ML estimates for real and hypothetical materials (not first-principles results):

formula, space group, system, theory, result
orthorhombic HfRhIrCu, "Pmmm, #47", "Rh/Cu site exchange, charge: 0", ML-r2SCAN, formation energy of a pair of neighbouring anti-site defects 0.30 eV
trigonal Hf₃ZrNb₂Sn₃N₃, "P3̄m1, #164", -, ML-r2SCAN, estimated band gap 0.00 eV